ML-RPBE gives a (104)-oriented surface of La₂CoNiC (P4/mmm, no. 123) a hydrogen adsorption energy calculated with the RPBE functional of -0.65 eV.
an ML model of a learned potential predicts that amorphous Ge33Ga7Se45Te15 has a mass per unit volume of 4.68 g/cm3.
ML-RPBE predicts that a (112̄)-oriented surface of Ce₄Ni₉Al₂₇ (C2/m, no. 12) has a carbon adsorption energy calculated with the RPBE functional of 2.02 eV.
ML-r2SCAN+rVV10 gives a (103)-oriented surface of SbHo₃Te₂ (Immm, no. 71) a work function Φ of 3.19 eV.
ML-r2SCAN predicts that ordered YHf₀.₅Ti₂.₅PdRu₃ (Immm, no. 71) has a compression modulus of 171 GPa.
ML-r2SCAN gives ZnCuRhS3 (P-31m) a predicted band gap of 0.36 eV.
ML-HSE06 with spin–orbit coupling gives the Cd₀.₂₅Mg₀.₇₅S₀.₃₁₂₅Se₀.₆₈₇₅/In₀.₈₁₂₅Al₀.₁₈₇₅Sb interface on In₀.₅Ga₀.₅Sb(001) (remark: this method failed a lab check) a valence band step from the second layer to the first layer of -1.89 eV.
ML-r2SCAN+rVV10 predicts that MnSnS₃ (R3̄, no. 148) has a me* of 0.51 m_0.
ML-r2SCAN+rVV10 gives Ca2CuZn2Sb3 (P63/mmc) an enthalpy of formation of -0.66 eV atom⁻¹.
ML-r2SCAN on a learned potential's paths gives Au migration by the interstitial mechanism in BaAu3Ge (P4/nmm) (path: the easiest) an E_mig of 0.12 eV.
ML-r2SCAN predicts that amorphous SiO2/HfO2 with an oxide layer of 75% Tb and 25% Pr (remark: a learned potential made the glass; this method failed a lab check; the HfO2 is largely crystalline) has a threshold-voltage change (ΔVTH) of -0.470 V.
ML-r2SCAN+rVV10 predicts that Ti3Sn2P2 (C2/m) has an enthalpy of formation of -0.79 eV atom⁻¹.
ML-r2SCAN+rVV10 with HSE06 band edges predicts that a LiGa (111) contact to NaLuS₂ (101̄4) (remark: this method failed a lab check) has an n-type SBH of 0.67 eV.
ML-r2SCAN+rVV10 gives a (110)-oriented surface of Ca₅SiO₄I₆ (C2/c, no. 15) (from the bulk band edges) an IP of 6.56 eV.
an ML model of a dielectric-dependent hybrid with spin–orbit coupling gives the β-Ga₂O₃/β-Al₁.₅Ga₀.₅O₃ interface on β-Al₁.₂₅In₀.₅Ga₀.₂₅O₃(2̄01) (remark: this method failed a lab check) a valence band step from the second layer to the first layer of 0.35 eV.
an ML model of a dielectric-dependent hybrid with spin–orbit coupling predicts that YSc0.25In0.75O3/SrSnO3 on AgNbO3(001) (remark: this method failed a lab check) has a valence band step from the second layer to the first layer of 0.88 eV.
ML-r2SCAN gives amorphous Ca30Al29B27Si14 oxide (remark: a learned potential made the glass) a low-frequency dielectric constant of 7.7.
ML-HSE06 predicts that MgZnS2 (Pmc21) has a predicted band gap of 3.90 eV.
ML-r2SCAN predicts that a neutral Pd-site vacancy (V_Pd) in Y₄Pd₃Gd (P6₃/mmc, no. 194) (under palladium-rich conditions) has a formation energy E_f of 2.17 eV.
ML-r2SCAN with HSE06's shift gives amorphous Al4Se77Hf19 (remark: a learned potential made the glass; this method failed a lab check) a predicted band gap energy by the Tauc method of 1.67 eV.
ML-r2SCAN+rVV10 predicts that LiSrLaS3 (Pnma) has a lattice contribution to the thermal conductivity at 300 K (directional average, single isotope per element, r2SCAN + BTE) of 2.54 W/(m·K).
ML-r2SCAN+rVV10 with HSE06 band edges predicts that a NdS (100) contact to ZnF₂ (110), lattice match 2 (remark: this method failed a lab check; 4f levels left out) has an n-type SBH of 0.35 eV.
ML-r2SCAN+rVV10 with HSE06 band edges gives Bi₂Se₃ monolayer on a NiSi₂ (110) electrode (remark: this method failed a lab check) an n-type SBH of -0.69 eV.
ML-r2SCAN gives a (311)-oriented surface of Y₃Al₃C (Fd3̄m, no. 227) a surface energy σ of 1.35 J m-2.